Neural-network predictions for possibly hypothetical materials:

ML-r2SCAN predicts that La2Au4MgCa (R-3m, No. 166) has an imaginary part of the interband dielectric function at 2 eV of 10.9.

ML-r2SCAN predicts that Pd2Ca3 (R-3, No. 148) has an imaginary part of the interband dielectric function at 2 eV of 8.7.

ML-r2SCAN gives PdMgSi (P-62m, No. 189) an imaginary part of the interband dielectric function at 2 eV of 14.6.

ML-r2SCAN gives Sn3TiZr2 (I-4, No. 82) an imaginary part of the interband dielectric function at 2 eV of 17.7.

ML-r2SCAN gives Sn9Ni3Co18Zn2Y6 (P-4m2, No. 115) an imaginary part of the interband dielectric function at 2 eV of 17.2.

ML-r2SCAN gives V3Y2 (Immm, No. 71) an imaginary part of the interband dielectric function at 2 eV of 22.9.

ML-r2SCAN predicts that Ni2Co2Ga12AlZrLa3 (C2, No. 5) has an imaginary part of the interband dielectric function at 2 eV of 25.3.

ML-r2SCAN predicts that Ca5Au3Al2Sn (P-6m2) has an imaginary part of the interband dielectric function at 2 eV of 14.1.

ML-r2SCAN predicts that Ni4ScLa3 (Pmm2, No. 25) has an imaginary part of the interband dielectric function at 2 eV of 21.3.

ML-r2SCAN gives Zn3AuPa2 (Fmmm, No. 69) an imaginary part of the interband dielectric function at 2 eV of 25.3.

ML-r2SCAN gives Al3Ni2La2 (C2/m, No. 12) an imaginary part of the interband dielectric function at 2 eV of 20.1.

ML-r2SCAN gives ordered Sr0.5Ca0.5Mg2Pt (Amm2, No. 38) an imaginary part of the interband dielectric function at 2 eV of 9.6.